Values estimated by a neural network:

ML-r2SCAN run on hexagonal YZr3N4 (space group P63mc, no. 186) finished: estimated energy gap = 0.0 eV
ML-r2SCAN run on hexagonal Ti6PtSb2 (space group P-62m, no. 189) finished: estimated energy gap = 0.0 eV
ML-r2SCAN run on orthorhombic RbKLiAlF6 (space group Pnma, no. 62) finished: estimated energy gap = 7.7 eV
ML-r2SCAN run on tetragonal Sc2VNiOs4B2 (space group P4/mbm, no. 127) finished: estimated energy gap = 0.0 eV